Task: estimate the ML-RPBE result for the (110) surface of S1 Se1 Tl2 (space group P21/c).
Answer: adsorption energy of H by RPBE 0.4 eV

Q: What does ML-r2SCAN+rVV10 with HSE06 band edges give for the Bi (0001)/CaO (110) interface?
A: The electron barrier is 2.3 eV.